Surrogate-model predictions

formula	space group	case	method	result
CoSi2	Fm-3m	Al on the Si site paired with a Si vacancy, fluorite-type	surrogate r2SCAN	migration barrier 1.96 eV
Y2O3	-	P atom at an interstitial site, q = -1, bixbyite	surrogate r2SCAN	kinetic barrier to long-range diffusion 1.31 eV
GaP	F-43m	Hf migration by the interstitial mechanism, zinc-blende, charge 0	ML-predicted r2SCAN	activation energy for migration 1.58 eV
bixbyite In2O3	-	diffusing H interstitials in charge state +1	ML-estimated r2SCAN	energy barrier for diffusion (excluding formation) 0.84 eV
InP	F-43m	migration of interstitial Ar, zinc-blende, charge +2	surrogate r2SCAN	migration barrier 1.38 eV
SnO2	-	Br_int, q = -1, rutile	surrogate r2SCAN	activation energy for migration 0.34 eV
zinc-blende ZnS	-	Sn_Zn–V_Zn pair carrying total charge -2	ML-HSE06	migration barrier 1.58 eV
C	Fd-3m	interstitially diffusing As, q = +1, diamond-cubic	estimated r2SCAN	rate-limiting migration barrier 4.01 eV